Calculated results with some random noise added

At the approximate hybrid DFT (HSE06) level, the Be–Li complex (Be_Ga–Li_Ga) in hexagonal GaN (remark: the host may rearrange around Be_Ga–Li_Ga(0)) shows a (−2/0) level relative to the valence band maximum of 1.26 eV. According to approximate hybrid DFT (HSE06), the vacancy–vacancy complex (V_Ga–V_P) in 3C-GaP (remark: the host may rearrange around v_Ga–v_P(-4)) has a (−4/−3) level relative to the valence band maximum of 2.15 eV. According to approximate hybrid DFT (HSE06), N on O's site next to Ti on Zr's site in monoclinic ZrO2 [P21/c] has a pairing energy ((N_O-Ti_Zr)′ formed from N_O′ + Ti_Zr×, > 0 is attractive) of 0.24 eV. At the approximate hybrid DFT (HSE06) level, the Al–Sc complex (Al_Hf–Sc_Hf) in ordered Hf₀.₅Zr₀.₅O₂ [Pc, no. 7] (ordered alloy structure) (remark: the host may rearrange around Al_Hf–Sc_Hf(+1); the host may rearrange around Al_Hf–Sc_Hf(0)) shows a (0/+1) level relative to the valence band maximum of 0.91 eV.